C11H17NO9Zn in P1 was studied in ML-HSE06, where its birefringence equals 0.18.

Within ML-r²SCAN, Ga5Sr9Ti10 in P-1 is found to have an interband ε2 (0.75 eV) of 32.